Within ML-DFT-r2SCAN, orthorhombic KVO9S2(001) surface [P212121, no. 19] (from the bulk band edges) is found to have an E_vac − E_CBM of 6.06 eV.